Learned estimates of DFT results for known or invented materials

ML-hybrid DFT (HSE06) gives CsSiS3 (P2_1/c) an ε∞ of 3.65.

ML-DFT (r2SCAN) predicts that CsCrP2S7 (P2_1) has an electron effective mass of 8.2 m_e.

ML-DFT (r2SCAN) gives a CaAg/InGaP2(001) Schottky junction an interfacial energy γ of -1.17 J m-2.

ML-r²SCAN+rVV10 with HSE06 band edges predicts that orthorhombic Sb2Se3(100) on cubic CsH(100) has a VBO (Sb2Se3 − CsH) of -0.82 eV.

ML-DFT (r2SCAN) gives Ir2PdGe (P21/m) a modulus of elasticity in shear of 76 GPa.

ML-DFT (r2SCAN) gives Ho2GeC2 (I4/mmm) an intrinsic resistivity at 300 K of 30.4 μΩ-cm.

ML-DFT (r2SCAN) gives Pd8ZnSb2 (R-3c) a ħω_p of 4.41 eV.

ML-DFT (r2SCAN) predicts that a (-115) slab of MgTiO3 (magnesium titanate) (P-1) has an E_surf of 0.98 J m-2.

ML-DFT (r2SCAN) gives TlIn2GaF6 (R-3) a B0 of 29.7 GPa.

ML-DFT (r2SCAN) gives LiBaBS3(211) surface (Fm-3m) (from the bulk band edges) an ionization potential of 5.47 eV.

ML-r²SCAN on a learned potential's paths gives boron vacancy hopping in NdSc2B2 (P-3) (path: the easiest) an E_mig of 2.20 eV.

ML-hybrid DFT (HSE06) predicts that a-SiYSrOx (Si:Y:Sr = 72:24:4) (remark: a learned potential made the glass) has an estimated electronic gap counting tail states of 5.82 eV.